Approximate values from a learned model (not simulated directly).

ML-r2SCAN+rVV10 gives amorphous Ta63Ge17Ti13Pb7 oxide (remark: a learned potential made the glass) a formation energy per atom (E_form) of -2.8 eV atom⁻¹. ML-r²SCAN gives Sn3Ti on amorphous HfO2 (remark: a learned potential made the glass) an unrelaxed work of separation of 1.0 J/m2. ML-r2SCAN+rVV10 gives Sr2DyTaO6 (P21/c) a static dielectric constant ε0 of 27. ML-r²SCAN predicts that Pd in Mo at 850 K has a free energy of grain boundary segregation of -1.1 eV.